Task: estimate the ML-r2SCAN result for Rh alloyed with K (T = 650 K).
Answer: ΔG_seg (bulk → GB) -1.72 eV

Task: estimate the ML-r2SCAN result for Rh alloyed with Ti (T = 500 K).
Answer: ΔG_seg (bulk → GB) -0.16 eV

Task: estimate the ML-r2SCAN result for W alloyed with Nb (T = 450 K).
Answer: ΔG_seg (bulk → GB) -0.37 eV

Task: estimate the ML-r2SCAN result for Al alloyed with La (T = 800 K).
Answer: ΔG_seg (bulk → GB) -1.79 eV

Task: estimate the ML-r2SCAN result for Pd alloyed with W (T = 500 K).
Answer: ΔG_seg (bulk → GB) -0.17 eV

Q: What does ML-r2SCAN give for Ta alloyed with K (T = 700 K)?
A: The ΔG_seg (bulk → GB) is -1.74 eV.

Task: estimate the ML-r2SCAN result for Ni alloyed with H (T = 600 K).
Answer: ΔG_seg (bulk → GB) -0.28 eV

Q: What does ML-r2SCAN give for Al alloyed with H (T = 400 K)?
A: The ΔG_seg (bulk → GB) is -0.23 eV.

Q: What does ML-r2SCAN give for the Cl impurity in HCP Co at T = 600 K?
A: The ΔG_seg (bulk → GB) is -1.11 eV.

Q: What does ML-r2SCAN give for Fe in Pt at 750 K?
A: The ΔG_seg (bulk → GB) is 0.09 eV.

Q: What does ML-r2SCAN give for Co alloyed with F (T = 450 K)?
A: The ΔG_seg (bulk → GB) is -1.32 eV.

Q: What does ML-r2SCAN give for Pt alloyed with Nb (T = 500 K)?
A: The ΔG_seg (bulk → GB) is -0.08 eV.